Ba<sub>2</sub>N<sub>8</sub>Th<sub>5</sub>(100) (Pmn2<sub>1</sub>, no. 31)
functional: ML-r²SCAN
tensile surface stress averaged over directions: 1.2 N/m